Estimated by a model fitted to DFT

Crystal & Theory & Remark & Work of separation [J m⁻²] \\
\hline
WC(10-10) [P-6m2] deposited on Th$_{3}$N$_{4}$(01-15) [R-3m] & surrogate r2SCAN+rVV10 & this method failed a lab check: work of separation & 2.1 \\
YCo$_{5}$(11-21) [P6/mmm] deposited on V$_{3}$Si(110) [Pm-3n] & surrogate r2SCAN+rVV10 & - & 4.5 \\